Formula & Space group & Case & Functional & Remark & Result \\
\hline
Sc2O(SO4)2 & C2/m & (10-1) surface, from the bulk band edges & ML-r2SCAN+U & - & ionisation energy 7.92 eV \\
In0.9375Ga0.0625As/In0.375Ga0.625As0.625P0.375 on a (001) In0.25Al0.75As substrate & - & - & ML-HSE06 + SOC & this method failed a lab check & barrier height for holes going from In0.9375Ga0.0625As to In0.375Ga0.625As0.625P0.375 0.34 eV \\